A fitted model's guesses for known or invented materials (not simulated directly).

When LaAs3Mn8O20 (Pm, #6) is calculated with ML-r²SCAN+U, the P-wave velocity V_P is 6.0 km/s.

We ran ML-r2SCAN on Ba2Au5Zn5 (Amm2, #38) and found that its P-wave velocity V_P is 3.2 km/s.

When Ta5Sc4 (I4/mmm, #139) is calculated with ML-r2SCAN, the P-wave velocity V_P is 4.2 km/s.

We ran ML-r2SCAN on TaZn2Ir5 (I4/mmm, #139) and found that its P-wave velocity V_P is 5.0 km/s.

We ran ML-r²SCAN+rVV10 on SbInTeS2 (P2_1/m, #11) and found that its P-wave velocity V_P is 2.9 km/s.

We ran ML-r2SCAN on ZnNbO3F (P-1, #2) and found that its P-wave velocity V_P is 5.6 km/s.

When Y4ThAg4Sb6Os2 (C2/m, #12) is calculated with ML-r2SCAN, the P-wave velocity V_P is 4.0 km/s.

When Ta2GeO6 (P42/mnm) is calculated with ML-r²SCAN+U, the P-wave velocity V_P is 5.8 km/s.

When Sn3MoO6 (C2/c, #15) is calculated with ML-r2SCAN, the P-wave velocity V_P is 3.2 km/s.

When Ni2SnSb (Pmmn, #59) is calculated with ML-r2SCAN, the P-wave velocity V_P is 4.8 km/s.

We ran ML-r2SCAN on SrCuFeO6 (C2, #5) and found that its P-wave velocity V_P is 5.5 km/s.

We ran ML-r²SCAN+U on Mn(HSO4)2 (P2_1/c, #14) and found that its P-wave velocity V_P is 4.6 km/s.

When Sr4Y5 (I4/mmm) is calculated with ML-r2SCAN, the P-wave velocity V_P is 3.4 km/s.

When Mg2AuZnN (P2_1/m, #11) is calculated with ML-r2SCAN, the P-wave velocity V_P is 4.4 km/s.

When SrAuGa2In (Imm2, #44) is calculated with ML-r2SCAN, the P-wave velocity V_P is 3.6 km/s.

When WPt3 (Pmmn, #59) is calculated with ML-r2SCAN, the P-wave velocity V_P is 4.7 km/s.

When As2S3 (P3_1, #144) is calculated with ML-r2SCAN, the P-wave velocity V_P is 2.9 km/s.

We ran ML-r²SCAN+U on HfV2O5 (R-3m, #166) and found that its P-wave velocity V_P is 6.8 km/s.

We ran ML-r2SCAN on Mn4Fe (I4/m) and found that its P-wave velocity V_P is 4.9 km/s.

We ran ML-r2SCAN on Al8In2Si (Cmmm, #65) and found that its P-wave velocity V_P is 5.1 km/s.

When BaSrYSbO6 (F-43m) is calculated with ML-r2SCAN, the P-wave velocity V_P is 6.4 km/s.

When PdPtZn3Sn2 (P6_3/mmc, #194) is calculated with ML-r2SCAN, the P-wave velocity V_P is 4.1 km/s.

When BaLi3W18O38 (P-1, #2) is calculated with ML-r²SCAN+U, the P-wave velocity V_P is 4.7 km/s.

We ran ML-r²SCAN+U on AgW(PO4)2 (C2/m) and found that its P-wave velocity V_P is 4.0 km/s.

We ran ML-r2SCAN on La2Ge3B6O18 (Pbcn, #60) and found that its P-wave velocity V_P is 7.4 km/s.

We ran ML-r2SCAN on Ta4Se3 (I422, #97) and found that its P-wave velocity V_P is 3.9 km/s.

We ran ML-r2SCAN on Ge(CO3)2 (Pa-3, #205) and found that its P-wave velocity V_P is 6.2 km/s.

We ran ML-r2SCAN on Tl3(B12H12)I (R-3m, #166) and found that its P-wave velocity V_P is 2.5 km/s.

We ran ML-r2SCAN on YZnGa2 (Amm2, #38) and found that its P-wave velocity V_P is 4.8 km/s.

When MgZnGe4Se5S5 (C2/m) is calculated with ML-r²SCAN+rVV10, the P-wave velocity V_P is 3.3 km/s.

We ran ML-r2SCAN on Sc7ThN8 (P4/mmm, #123) and found that its P-wave velocity V_P is 8.3 km/s.

We ran ML-r2SCAN on LaRh2Cu (R3m, #160) and found that its P-wave velocity V_P is 4.3 km/s.